Approximate values from a learned model for materials that may not exist.

compound & space group & functional & remark & result \\
\hline
film of rhombohedral Zr3O (0001) on rutile-type IrO2 (101) & - & ML-r²SCAN+rVV10 & this method failed a lab check & W_sep 6.4 J/m^2 \\
orthorhombic LaPTe3 & Pna21 & ML-r²SCAN & - & shear modulus G 16 GPa \\